These calculated values have been blurred a little, so none is exact

| Formula | Symmetry | System | Method | Remark | Result |
|---|---|---|---|---|---|
| monoclinic hafnium dioxide | - | F–C complex (Fᵢ–C_O) | approximate HSE06 | C_O–F_i(+5) can rearrange into a lower defect; C_O–F_i(+5) may not be converged; C_O–F_i(+4) can rearrange into a lower defect; C_O–F_i can rearrange into a lower defect | (4+/5+) thermodynamic transition level above the valence band edge 1.22 eV |
| 4H-SiC | P63mc | B on Si's site next to Cl on C's site | approximate HSE06 | - | (0/1+) thermodynamic transition level above the valence band edge 2.92 eV |
| alpha-Al2O3 | R-3c | Cl on O's site next to a vacancy of Al | approximate HSE06 | Cl_O–v_Al(+3) can rearrange into a lower defect; Cl_O–v_Al(+2) can rearrange into a lower defect; Cl_O–v_Al can rearrange into a lower defect | (2+/3+) thermodynamic transition level above the valence band edge 0.3 eV |